formula, space group, system, method, remark, result
AuCu3 on GaSb(001), -, -, ML-r2SCAN with HSE06 band edges, this method failed a lab check, electron barrier height 0.4 eV
H2O2 (hydrogen peroxide), "P-62m, No. 189", "(10-10) surface plane, from the bulk band edges", ML-HSE06, -, valence band maximum below the vacuum level 7.4 eV
Sr2CaIr, "C2/m, No. 12", -, ML-r2SCAN+rVV10, -, intraband plasma frequency 2.5 eV
BaTe3 (barium tritelluride), "P-42_1m, No. 113", I_Te, ML-r2SCAN+rVV10 with HSE06 band edges, further charges may be stable, (1+/0) charge transition level above the VBM 1.0 eV
a-Ge22S41Te37, -, -, ML-r2SCAN, a learned potential made the glass, static dielectric constant 13
RbGaTe2(110) surface, "I-42d, No. 122", -, an ML model of the study of adsorption in HSE06+D4 (starting from r2SCAN's structures), -, ΔE_ads(CO) at the HSE06-D4 level -0.3 eV
single-layer MoTe2/AuIn2(111) interface, -, -, ML-r2SCAN+rVV10, -, unrelaxed work of separation W_sep 0.5 J/m2
a-Si0.49Na0.27Ga0.24O1.475, -, -, ML-r2SCAN, a learned potential made the glass, static dielectric constant 6.2
ZnAlPS, Pmc21, -, "ML-HSE06 with spin-orbit coupling where it matters, averaged at 300 K, over all directions", -, direction-averaged hole mass from HSE06 0.6 mₑ
YAu2Ag3, "C2/m, No. 12", -, ML-r2SCAN, -, intraband plasma frequency 4.4 eV
amorphous TiO2-doped SiO2 (4 mol% TiO2), -, -, ML-HSE06, a learned potential made the glass, estimated gap with tail states 5.8 eV
CaAg2Sb4O12, "P4/nbm, No. 125", -, ML-r2SCAN, -, static dielectric constant ε0 12
Y2O3 (yttria), "Ia-3, No. 206", Mg_Y, ML-PBE0, further charges may be stable, acceptor ionization energy (0/1-) 1.5 eV
B2CSe(102) surface, "I-42d, No. 122", from the bulk band edges, ML-r2SCAN, -, valence band maximum below the vacuum level 5.4 eV
amorphous SiO2/HfO2 gate stack with 10.9×10¹⁴ cations/cm² in its 50% B–50% La oxide dipole layer, -, -, ML-r2SCAN, a learned potential made the glass; this method failed a lab check; the HfO2 is largely crystalline, threshold voltage shift -0.47 V
amorphous Hf56La44 oxide, -, -, ML-r2SCAN, a learned potential made the glass, static dielectric constant 22